* RuZn gate electrode on a-SiO₂: ML-DFT-r2SCAN (remark: a learned potential made the glass; this method failed a lab check) effective work function 3.92 eV
* crystalline MgTaN₂ gate electrode on a-SiO₂: ML-DFT-r2SCAN (remark: a learned potential made the glass; this method failed a lab check) effective work function 3.47 eV
* largely disordered CaMg on amorphous ZrO2: ML-DFT-r2SCAN (remark: a learned potential made the glass; this method failed a lab check) effective work function 3.45 eV
* Sc₃Zn gate electrode on a-HfSiO₄: ML-DFT-r2SCAN (remark: a learned potential made the glass; this method failed a lab check) effective work function 3.73 eV
* La₃Ni gate electrode on a-ZrO₂, with 2 O/nm² at the interface: ML-DFT-r2SCAN (remark: a learned potential made the glass; this method failed a lab check) effective work function 3.51 eV
* crystalline Tc3Rh on amorphous ZrO2: ML-DFT-r2SCAN (remark: a learned potential made the glass; this method failed a lab check) effective work function 4.35 eV
* WSi₃ gate electrode on a-ZrO₂, with 2 O/nm² at the interface: ML-DFT-r2SCAN (remark: a learned potential made the glass; this method failed a lab check) effective work function 4.04 eV
* Re₃Ru gate electrode on a-Al₂O₃, with 7 O/nm² at the interface: ML-DFT-r2SCAN (remark: a learned potential made the glass; this method failed a lab check) effective work function 5.49 eV
* AgTl gate electrode on a-HfO₂: ML-DFT-r2SCAN (remark: a learned potential made the glass; this method failed a lab check) effective work function 3.89 eV
* largely disordered ScSr gate electrode on a-Al₂O₃: ML-DFT-r2SCAN (remark: a learned potential made the glass; this method failed a lab check) effective work function 3.14 eV
* largely disordered Au₃Ir gate electrode on a-HfSiO₄: ML-DFT-r2SCAN (remark: a learned potential made the glass; this method failed a lab check) effective work function 5.34 eV
* Sb₃La gate electrode on a-Al₂O₃: ML-DFT-r2SCAN (remark: a learned potential made the glass; this method failed a lab check) effective work function 3.86 eV
* La₃W gate electrode on a-ZrO₂: ML-DFT-r2SCAN (remark: a learned potential made the glass; this method failed a lab check) effective work function 3.57 eV
* crystalline Ti₃HfN₄ gate electrode on a-ZrO₂: ML-DFT-r2SCAN (remark: a learned potential made the glass; this method failed a lab check) effective work function 3.60 eV
* AlMn on amorphous Al2O3: ML-DFT-r2SCAN (remark: a learned potential made the glass; this method failed a lab check) effective work function 3.71 eV
* crystalline IrPd gate electrode on a-HfO₂: ML-DFT-r2SCAN (remark: a learned potential made the glass; this method failed a lab check) effective work function 5.11 eV
* Al₃Tl gate electrode on a-SiO₂: ML-DFT-r2SCAN (remark: a learned potential made the glass; this method failed a lab check) effective work function 3.85 eV
* crystalline WNb gate electrode on a-Al₂O₃, with 7 O/nm² at the interface: ML-DFT-r2SCAN (remark: a learned potential made the glass; this method failed a lab check) effective work function 4.68 eV
* largely disordered Al₃Ir gate electrode on a-HfSiO₄, with 4.5 O/nm² at the interface: ML-DFT-r2SCAN (remark: a learned potential made the glass; this method failed a lab check) effective work function 3.90 eV
* largely disordered ScTa on amorphous Al2O3: ML-DFT-r2SCAN (remark: a learned potential made the glass; this method failed a lab check) effective work function 3.47 eV
* Pt₃Sn gate electrode on a-HfO₂, with 4.5 O/nm² at the interface: ML-DFT-r2SCAN (remark: a learned potential made the glass; this method failed a lab check) effective work function 5.66 eV
* crystalline Mo₃WN₄ gate electrode on a-Al₂O₃: ML-DFT-r2SCAN (remark: a learned potential made the glass; this method failed a lab check) effective work function 4.26 eV
* crystalline Au₃W gate electrode on a-Al₂O₃, with 2 O/nm² at the interface: ML-DFT-r2SCAN (remark: a learned potential made the glass; this method failed a lab check) effective work function 5.24 eV
* crystalline NbWC₂ gate electrode on a-HfO₂, with 4.5 O/nm² at the interface: ML-DFT-r2SCAN (remark: a learned potential made the glass; this method failed a lab check) effective work function 4.16 eV